Estimated by a model fitted to DFT

Pm-3m ScRh3(110) on P-3m1 ZrTe2(0001)
functional: estimated r²SCAN+rVV10
work of separation W_sep: 1.85 J/m2

P63/mmc Os(0001) on P4/nmm AcOBr(001)
functional: estimated r²SCAN+rVV10
remark: this method failed a lab check: work of separation
work of separation W_sep: 0.37 J/m2